compound	method	remark	electron barrier from the first layer into the second [eV]
GaSb/AlAs0.5625Sb0.4375 on GaAs(001)	ML-HSE06 + SOC	this method failed a lab check	-0.17